| crystal | space group | theory | average phonon frequency ⟨ω⟩ [cm^-1] |
|---|---|---|---|
| Ca2HoSbO6 | P21 | ML-DFT-r2SCAN | 335 |